Estimates from a network trained on simulations (not calculations)

When SrCa$_{2}$Rh$_{3}$O$_{9}$(021) surface (#11) is calculated with an ML model of the study of adsorption in HSE06 (starting from r2SCAN's structures), the E$_{ads}$ of CO (HSE06) is -1.83 eV.
When NiRhP(111) surface (#129) is calculated with ML-RPBE, the ΔE_N (RPBE) is 0.86 eV.
We ran an ML model of the study of adsorption in HSE06+D4 (starting from r2SCAN's structures) on YGdO$_{3}$(11$\bar{2}$0) surface (#161) and found that its F adsorption energy (HSE06+D4) is -0.38 eV.
We ran ML-RPBE on ScGaSb$_{2}$(001) surface (#10) and found that its ΔE_S (RPBE) is -0.46 eV.
When VMg(111) surface (#65) is calculated with an ML model of the study of adsorption in HSE06+D4 (starting from r2SCAN+rVV10's structures), the H adsorption energy (HSE06+D4) is -0.91 eV.
We ran ML-DFT-r2SCAN on ScFe$_{6}$Zn$_{6}$(105) surface (#71) and found that its r²SCAN adsorption energy of S is -2.64 eV.
We ran ML-RPBE on LiInGe$_{3}$(110) surface (#82) and found that its ΔE_N (RPBE) is 0.63 eV.
When YNb$_{4}$Te$_{8}$(10$\bar{1}$1) surface (#150) is calculated with ML-DFT-r2SCAN, the r²SCAN adsorption energy of O is -1.13 eV.
We ran an ML model of the study of adsorption in HSE06+D4 (starting from r2SCAN's structures) on CaY$_{2}$LaC$_{5}$(101) surface (#10) and found that its energy of adsorption of NH$_{3}$ from the D4-corrected HSE06 hybrid functional is -1.07 eV.
When CrRh$_{2}$Zn(001) surface (#123) is calculated with an ML model of the study of adsorption in HSE06 (starting from r2SCAN's structures), the E$_{ads}$ of H$_{2}$O (HSE06) is -0.36 eV.
We ran an ML model of the study of adsorption in HSE06 (starting from r2SCAN+rVV10's structures) on the (111) surface of FeS (P4/nmm) and found that its E$_{ads}$ of CO (HSE06) is -0.72 eV.
When Ga$_{2}$Te$_{2}$Se(110) surface (#44) is calculated with ML-RPBE, the ΔE_H (RPBE) is 0.54 eV.